ML estimates for materials that may not exist (not simulated directly).

ML-DFT (r2SCAN) run on rhombohedral Y10Zr5Ni6Ir9 [R-3m] finished: reflectivity at 650 nm = 55.6 %
ML-DFT (r2SCAN) run on Hf2Al22Fe4CuAu6 [P4mm] finished: reflectivity at 650 nm = 54.0 %
ML-DFT (r2SCAN) run on orthorhombic YIn5Sn2 [Immm] finished: reflectivity at 650 nm = 78.3 %
ML-DFT (r2SCAN) run on Mn5Ga4Al [P4/mmm] finished: reflectivity at 650 nm = 51.1 %
ML-DFT (r2SCAN) run on tetragonal BiSn5Te4 [I4/mmm] finished: reflectivity at 650 nm = 77.4 %
ML-DFT (r2SCAN) run on La3YCu6Si2Ge8 [P-4m2] finished: reflectivity at 650 nm = 55.8 %
ML-DFT (r2SCAN) run on hexagonal ErHf15Sc12Nb2 [P63/mmc] finished: reflectivity at 650 nm = 54.6 %
ML-DFT (r2SCAN) run on monoclinic TiTa2LiC4 [P2/m] finished: reflectivity at 650 nm = 48.9 %
ML-DFT (r2SCAN) run on TiZn2In [P4/mmm] finished: reflectivity at 650 nm = 48.6 %
ML-DFT (r2SCAN) run on HfORhCu [Amm2] finished: reflectivity at 650 nm = 44.8 %
ML-DFT (r2SCAN) run on Sr2LaPd2 [P4/mbm] finished: reflectivity at 650 nm = 50.4 %
ML-DFT (r2SCAN) run on monoclinic La3RhGa3 [C2/m] finished: reflectivity at 650 nm = 54.4 %
ML-DFT (r2SCAN) run on Pt2ZnNi2 [C2/c] finished: reflectivity at 650 nm = 66.4 %
ML-DFT (r2SCAN) run on tetragonal ThNiPdSn2 [P4/nmm] finished: reflectivity at 650 nm = 51.6 %
ML-DFT (r2SCAN) run on Zr4MnCu [I422] finished: reflectivity at 650 nm = 62.5 %
ML-DFT (r2SCAN) run on orthorhombic SrYZn2Ag [Fddd] finished: reflectivity at 650 nm = 68.4 %